Machine-learning estimates for known or invented materials (not calculations):

ML-r²SCAN run on Nb₂KRb₃Cs₂O₈(022̄1) slab (#146) finished: surface energy = 0.3 J/m2
ML-r²SCAN run on Pd₅AgO₈(110) slab (#216) finished: surface energy = 1.0 J/m2
ML-r²SCAN run on NaSb₃O₈(111) slab (#65) finished: surface energy = 1.2 J/m2
ML-r²SCAN run on Pd₄Tm₃Si₁₃(210) slab (#223) finished: surface energy = 1.1 J/m2
ML-r²SCAN run on ordered Sn₀.₅Si₀.₅O₂(201) slab (#113) finished: surface energy = 1.2 J/m2
ML-r²SCAN run on YbPdAl (Pnma), (100) surface finished: surface energy = 1.3 J/m2
ML-r²SCAN run on Al₅O₁₅P₃(101̄) slab (#5) finished: surface energy = 1.1 J/m2
ML-r²SCAN run on Sc₈ZnMg₃Se₁₆(112) slab (#115) finished: surface energy = 0.6 J/m2
ML-r²SCAN run on BiIr₂Sb(120) slab (#26) finished: surface energy = 0.9 J/m2
ML-r2SCAN+rVV10 run on In₂Cu₁₃(001) slab (#64) finished: surface energy = 1.5 J/m2
ML-r²SCAN run on Ti₄CaO₉(101) slab (#85) finished: surface energy = 0.9 J/m2
ML-r²SCAN run on AgAsO3 (F-43m), (100) surface finished: surface energy = 0.7 J/m2